{"formula": "Nb4InGeC2", "sg": "No. 187", "xc": "ML-r2SCAN", "permittivity at 633 nm (ε1)": 4.4}
{"formula": "Y12Ga17CoNiRu4Pt6", "sg": "Fmmm", "xc": "ML-r2SCAN", "permittivity at 633 nm (ε1)": 0.6}